crystal, space group, method, remark, predicted band gap [eV]
Cs2MgSnSe4, P2/c, ML-HSE06, -, 2.62
C₂₀S₂F₁₄, C2/m, ML-HSE06, -, 2.73
Cs₉K₅Rb₆Li₁₂Au₁₈S₂₅, C2/m, ML-HSE06, -, 2.85
Fe11O16, Cc, ML-HSE06, -, 1.21
Na₃CN₂, P2₁/c, ML-GW (G0W0@r2SCAN), -, 3.81
Pu₂P₃C₇, P2₁2₁2, ML-HSE06, -, 0.21
Sr4Ca4Nb4AlFe3O24, C2/c, ML-HSE06, -, 3.17
Hg₃(BrO₃)₂, R3̄c, ML-evGW0, -, 4.43
potassium bismuth lanthanum oxide (K₈Bi₃La₅O₂₄), C2/m, ML-G0W0 with spin-orbit coupling, -, 3.38
K8Sm3GdF20, Pnma, ML-HSE06, 4f levels left out, 8.63
La₂Po₂S, Cmcm, ML-HSE06, -, 0.80
CdGaPS, Pca2₁, ML-HSEsol, -, 2.34
barium yttrium oxide (Ba₃Y₄O₉), R3̄m, ML-HSE06, -, 4.90
RbSc(SO₄)₂, P3̄m1, ML-HSE06, -, 6.05
GeS2, C2/c, ML-DD-r2SCANH, -, 3.63
ZrAs2O7, R-3, ML-DD-RSH-CAM with spin-orbit coupling, -, 8.74